Values estimated by a neural network for known or invented materials (not first-principles results).

## Rb3VO3S [P21/m, monoclinic], bismuth dopant on a sulfur site (Bi_S)
ML-HSE06 results
remark: further charges may be stable
transition level above valence band (0/-1): 2.59 eV

## RbNaMoO4 [Cc, monoclinic], native oxygen interstitial (O_i)
ML-r²SCAN with HSE06 band edges results
remark: further charges may be stable
transition level above valence band (0/-1): 3.73 eV

## ScPtSb [F-43m, cubic], oxygen dopant on an antimony site (O_Sb)
ML-HSE06 results
remark: further charges may be stable
transition level above valence band (0/-1): 0.21 eV

## Sr3AlSb3 [Cmce, orthorhombic], magnesium dopant on an aluminum site (Mg_Al)
ML-HSE06 results
remark: further charges may be stable
transition level above valence band (0/-1): 0.02 eV

## BaWSeS2 [P21, monoclinic], tungsten vacancy (V_W)
ML-HSE06 results
remark: further charges may be stable
transition level above valence band (0/-1): 0.67 eV

## Lu2O3 [Ia-3], Zn on Lu's site
ML-HSE06 results
remark: further charges may be stable
transition level above valence band (0/-1): 0.83 eV

## Ca3Si4P6 [P21/m, monoclinic], boron dopant on a phosphorus site (B_P)
ML-HSE06 results
remark: further charges may be stable
transition level above valence band (0/-1): 0.35 eV

## CaAl2O4 [Pna21, orthorhombic], iron dopant on a calcium site (Fe_Ca)
ML-r²SCAN with HSE06 band edges results
remark: further charges may be stable
transition level above valence band (0/-1): 5.42 eV

## CsTiF4 [P4/nmm, tetragonal], selenium dopant on a fluorine site (Se_F)
ML-HSE06 results
remark: further charges may be stable
transition level above valence band (0/-1): 2.01 eV

## C16H14MnN3O4 [P-1, triclinic], boron dopant on a carbon site (B_C)
ML-HSE06 results
remark: further charges may be stable
transition level above valence band (0/-1): 1.67 eV

## BaZn2AlO4F [I4/mcm], O vacancy
ML-HSE06 results
remark: further charges may be stable
transition level above valence band (0/-1): 4.85 eV

## K7Mg9InSi3P14 [I-4m2, tetragonal], native phosphorus interstitial (P_i)
ML-DD-RSH-CAM results
remark: further charges may be stable
transition level above valence band (0/-1): 1.38 eV

## palmierite (K2Pb(SO4)2), thallium dopant on a lead site (Tl_Pb)
ML-r²SCAN with HSE06 band edges results
remark: further charges may be stable
transition level above valence band (0/-1): 1.84 eV

## SrMg3SiN4 [I41/a, tetragonal], carbon dopant on a nitrogen site (C_N)
ML-DD-RSH-CAM results
remark: further charges may be stable
transition level above valence band (0/-1): 2.12 eV

## C10H11NTe [P-1], interstitial N
ML-r²SCAN with HSE06 band edges results
remark: further charges may be stable
transition level above valence band (0/-1): 1.88 eV

## CdGaPS [R3m, rhombohedral], carbon dopant on a phosphorus site (C_P)
ML-DD-RSH-CAM results
remark: further charges may be stable
transition level above valence band (0/-1): 0.11 eV

## BaCd2(SbO4)2 [P21/c, monoclinic], nitrogen dopant on an oxygen site (N_O)
ML-HSE06 results
remark: further charges may be stable
transition level above valence band (0/-1): 2.18 eV

## Mg4ScSi2Bi3Se14 [P2/c, monoclinic], silicon-on-selenium antisite defect (Si_Se)
ML-HSE06 results
remark: further charges may be stable
transition level above valence band (0/-1): 1.22 eV

## Na3Ag3Mo2O6F6 [R-3, rhombohedral], tantalum dopant on a molybdenum site (Ta_Mo)
ML-DD-RSH-CAM results
remark: further charges may be stable
transition level above valence band (0/-1): 2.10 eV

## NbGa7Sb8 [F-43m], V on Ga's site
ML-r²SCAN with HSE06 band edges results
remark: further charges may be stable
transition level above valence band (0/-1): 0.56 eV

## Ga5P3Se3 [Pmm2, orthorhombic], nitrogen dopant on a selenium site (N_Se)
ML-r²SCAN with HSE06 band edges results
remark: further charges may be stable
transition level above valence band (0/-1): 0.32 eV

## Sr2Bi2O5 [P21/m, monoclinic], chlorine dopant on an oxygen site (Cl_O)
ML-HSE06 results
remark: further charges may be stable
transition level above valence band (0/-1): 2.94 eV

## CsTeSe3 [P21/c, monoclinic], nitrogen dopant on a selenium site (N_Se)
ML-r²SCAN+rVV10 with HSE06 band edges results
remark: further charges may be stable
transition level above valence band (0/-1): 0.23 eV

## AgZnInTe3 [Cm, monoclinic], antimony dopant on a tellurium site (Sb_Te)
ML-r²SCAN+rVV10 with HSE06 band edges results
remark: further charges may be stable
transition level above valence band (0/-1): 0.09 eV